These notes report only estimates from a machine-learned model of what the named methods would give, not calculations or measurements. Some random noise has been added.

With the ML-estimated r²SCAN functional, the relaxed separation work (lower of the values for leaving the impurity on the film or on the substrate) for the Nb(110)/TiN(110) interface with magnesium at a coverage of 0.18 ML (remark: not checked against measurements) works out to 3.1 J/m².
Applied to the Ag(001)/rutile-structured GeO2(100) interface with carbon at an areal density of 9.2 nm^-2 (remark: this method failed a lab check: a work of adhesion's change between two substrates), ML-estimated r2SCAN+rVV10 gives the relaxed work of adhesion as 0.4 J/m².
Question: For the Ni2Ge/Si(110) interface with substitutional beryllium (remark: an idealized interface), what is the best-site segregation energy (interface minus semiconductor interior) in ML-estimated r²SCAN? Answer: -1.47 eV.
Estimated interstitial binding energy (relative to the existing neutral cluster and a distant neutral interstitial, positive if bound) for silicon containing an extra carbon atom between lattice sites attached to a vacancy with one In on neighbouring lattice sites (ML-estimated HSE): about 5.35 eV.
The pairing energy for neutral pair from neutral constituents (positive means attraction) obtained with ML-estimated HSE for a Se–Sb defect pair (Se_{As}–Sb_{Ga}) in CuAu-type InGaAs₂ (an ordered alloy) is 0.58 eV.
The ML-estimated r²SCAN functional places the work of separation (relaxed, with the impurity staying on whichever surface gives the lower energy) for the Ca(001)-on-WC-terminated W2C(110) interface carrying 13.4 carbon atoms per square nanometre (remark: not checked against measurements) at about 1.32 J/m².
ML-estimated r²SCAN predicts the relaxed work of adhesion for the interface between NiAl(110) and K-terminated KMgF3(001) containing a sheet density of 5.3e14 oxygen atoms per cm² (remark: not checked against measurements) to be about 0.38 J/m².
The value we adopt for the ML-estimated HSE binding energy (neutral pair from neutral constituents, > 0 is attractive) of Y on In's site next to interstitial Cr in zinc-blende InP (F-43m) is 0.65 eV.
Q: What is the ML-estimated r²SCAN relaxed work of separation for the Ag(001)/SrMoO3(110) interface with boron at 0.44 monolayer coverage (remark: not checked against measurements)? A: 1.1 J/m².
The ML-estimated HSE number for the sequential binding energy (energy with which the preformed neutral cluster holds one further neutral interstitial) of the defect in diamond cubic Si (Fd-3m) made by adding the H_i defect to the P2V complex is 2.6 eV.
When Re(0001) deposited over oxygen at a dose of 4.9e14 cm^-2 on MoC(10-10) (remark: this method has passed no lab check, and failed one on pairs that react) is treated with ML-estimated r2SCAN+rVV10, the work of separation (relaxed, with the impurity staying on whichever surface gives the lower energy) is about 2.91 J/m².
ML-estimated r²SCAN | one nitrogen atom in place of a host Si atom in the interfacial region of Ni2B/Si(111) (remark: an idealized interface) | interfacial segregation energy (energy at the preferred interface site, taking the semiconductor interior as zero) | -2.1 eV
[ML-estimated r2SCAN+rVV10] The relaxed work of separation for Ru(0001) on tetragonal zirconia-structured HfO2(001) with a sheet density of 1.0e15 fluorine atoms per cm² where the two meet (remark: this method failed a lab check: a work of adhesion's change between two substrates) is 1.43 J/m².
System: the Y-Na pair (Y_Si–Na_Si) in Si; functional: ML-estimated HSE; binding energy E_b (neutral pair from neutral constituents, positive = bound): 3.2 eV.
